Estimated by a model fitted to DFT

Calculations on cubic HfRu (110) grown on β-CdUO4 (010) with ML-predicted r2SCAN+rVV10 (remark: this method failed a lab check: work of separation) yield a work of separation of 2.49 J/m².

Calculations on β′-TaRu (101) grown on cubic ErSb (100) with ML-predicted r2SCAN+rVV10 yield a work of separation of 2.5 J/m².